# ML estimates

1. Sr4SnTe2S3 in Imm2: ML-HSE06 estimated band gap E_g 1.28 eV
2. Y6ScS8 in Fm-3m: ML-HSE06 estimated band gap E_g 0.00 eV
3. Sn3Ge4Si in P-43m: ML-HSE06 estimated band gap E_g 0.55 eV
4. Ca2ZrHfGe2O10 in P-1: ML-DD-r2SCANH with spin-orbit coupling estimated band gap E_g 7.06 eV
5. C8H18Cu2I2N2 in P2_1/c: ML-HSE06 estimated band gap E_g 4.22 eV
6. Si(CN2)2 in I4122: ML-HSE06 estimated band gap E_g 5.43 eV
7. In2Ti3S6 in P-1: ML-HSE06 estimated band gap E_g 0.29 eV
8. CdSn3S4 in I-42m: ML-HSE06+D3 estimated band gap E_g 1.20 eV
9. BeIn2O4 in R-3: ML-HSE06 estimated band gap E_g 3.19 eV
10. MnS3O9 in Cc: ML-HSE06 estimated band gap E_g 4.16 eV
11. Rb2OsCl4F2 in I4/mmm: ML-HSE06 estimated band gap E_g 2.21 eV
12. Cu2Be13Sn14 in R3m: ML-HSE06 estimated band gap E_g 0.00 eV